Surrogate-model predictions

Compound & Functional & Remark & Work of interfacial separation [J/m2] \\
\hline
film of tetragonal TiAlN$_{2}$(110) [rock salt (100)] on cubic CsF(100) & ML-r2SCAN+rVV10 & this method failed a lab check: work of separation & 0.89 \\
film of tetragonal Mn$_{2}$Au(103) on orthorhombic MoP$_{2}$(010) & ML-r2SCAN+rVV10 & - & 2.16 \\
Fd-3m LaRh2(110) on P-43m Cu3NbS4(100) & ML-r2SCAN+rVV10 & this method failed a lab check: work of separation & 2.03 \\
film of tetragonal HfH$_{2}$(101) on t-HfO$_{2}$(001) & ML-r2SCAN+rVV10 & this method failed a lab check: work of separation & 1.66 \\
film of orthorhombic perovskite NdRhO$_{3}$(011) on tetragonal ZnF$_{2}$(101) & ML-r2SCAN+rVV10 & - & 1.48 \\
film of hexagonal CaAgP(10$\bar{1}$0) on orthorhombic RuGa$_{2}$(001) & ML-r2SCAN+rVV10 & - & 2.25 \\
Im-3m Cs(100) on Pnma CuSbS2(001) & ML-r2SCAN+rVV10 & this method failed a lab check: work of separation & 1.1 \\
I4/mcm TiSb2(101) on Fm-3m Ag(100) & ML-r2SCAN+rVV10 & - & 1.6 \\
film of bct In(110) on tetragonal MgF$_{2}$(101) & ML-r2SCAN+rVV10 & this method failed a lab check: work of separation & 0.26 \\
P6/mmm FeSn(20-21) on P-3m1 SrZn2As2(10-11) & ML-r2SCAN+rVV10 & this method failed a lab check: work of separation & 0.88 \\
Pm-3m HoTl(111) on Pnma Sr2Ge(010) & ML-r2SCAN+rVV10 & this method failed a lab check: work of separation & 1.48 \\
film of rhombohedral MoB$_{2}$(10$\bar{1}$4) on α-Co$_{2}$Si(001) & ML-r2SCAN+rVV10 & - & 4 \\
film of D03-ordered Fe$_{3}$Al(100) on matlockite-type PbBrF(001) & ML-r2SCAN+rVV10 & this method failed a lab check: work of separation & 0.83 \\
film of hexagonal AlB$_{2}$(10$\bar{1}$2) on tetragonal Mo$_{3}$B$_{2}$(100) & ML-r2SCAN+rVV10 & - & 4.62 \\
film of β-Li$_{3}$Sb(110) on rhombohedral NaRhO$_{2}$(0001) & ML-r2SCAN+rVV10 & - & 0.73 \\
film of tetragonal CoPt(101) on hexagonal HfB$_{2}$(11$\bar{2}$0) & ML-r2SCAN+rVV10 & - & 3.89 \\